Estimates from a network trained on simulations (not first-principles results):

Within ML-r2SCAN+rVV10, Ba6NaGeAs (space group C2/m) is found to have a DOS at E$_{F}$ of 0.451 per eV per atom.

Within ML-DFT (r2SCAN), In$_{5}$Ru$_{2}$Ti$_{4}$ (space group #10) is found to have a DOS at E$_{F}$ of 0.445 per eV per atom.

RuZr$_{4}$P$_{2}$ (space group #140) was studied in ML-DFT (r2SCAN), where its DOS at E$_{F}$ equals 0.691 per eV per atom.

Within ML-DFT (r2SCAN), InBa (space group #221) is found to have a DOS at E$_{F}$ of 0.586 per eV per atom.

Within ML-DFT (r2SCAN), AgMn$_{2}$Mg$_{8}$ (space group #65) is found to have a DOS at E$_{F}$ of 0.408 per eV per atom.

Within ML-DFT (r2SCAN), CoTa$_{2}$GeC (space group #123) is found to have a DOS at E$_{F}$ of 0.438 per eV per atom.

La2PdIr3Ge4 (space group P-4m2) was studied in ML-DFT (r2SCAN), where its DOS at E$_{F}$ equals 0.556 per eV per atom.

Within ML-DFT (r2SCAN), In$_{2}$ZrSc$_{9}$ (space group #123) is found to have a DOS at E$_{F}$ of 0.79 per eV per atom.